ML estimates for materials that may not exist (not simulated directly)

With ML-r²SCAN, we obtain for Co$_{2}$AuNi$_{3}$ (space group P4/mmm, tetragonal) a ρλ figure of merit along the worst transport axis of 11 ×10⁻¹⁶ Ω m².
With ML-r²SCAN, we obtain for Ag$_{2}$Pd$_{5}$ (space group Ibam, orthorhombic) a bandwidth of hyperbolic dispersion of 0.00 eV.